# A fitted model's guesses for real and hypothetical materials (not first-principles results)

[ML-r2SCAN+U and HSE06] Co2Mn3O8 (space group P63mc): elastic stiffness constant C33 = 226 GPa
[ML-DFT (r2SCAN)] Ca2Ta2O6(O2) (space group P-1): elastic stiffness constant C33 = 163 GPa
[ML-DFT (r2SCAN)] Mg5Al2In5As2P2 (space group P3m1): elastic stiffness constant C33 = 87 GPa
[ML-r2SCAN+U] CaNi2Ti2O7 (space group Fmm2): elastic stiffness constant C33 = 248 GPa
[ML-DFT (r2SCAN)] N3Mo (space group P-3m1): elastic stiffness constant C33 = 327 GPa
[ML-r2SCAN+rVV10] C12H12Cl4CdP2 (space group P-1): elastic stiffness constant C33 = 24 GPa
[ML-DFT (r2SCAN)] FeIn2Ga (space group Amm2): elastic stiffness constant C33 = 125 GPa
[ML-DFT (r2SCAN)] YP2Ge2 (space group I4/mmm): elastic stiffness constant C33 = 148 GPa
[ML-DFT (r2SCAN)] La2ScPd4Ga3 (space group P-4m2): elastic stiffness constant C33 = 127 GPa
[ML-DFT (r2SCAN)] Ti6SbTe4As (space group P63/mmc): elastic stiffness constant C33 = 144 GPa
[ML-DFT (r2SCAN)] Ag2Ba6Ru2V2O17 (space group P63/mmc): elastic stiffness constant C33 = 147 GPa
[ML-DFT (r2SCAN)] Dy2Pd3AuZn4 (space group P-4m2): elastic stiffness constant C33 = 134 GPa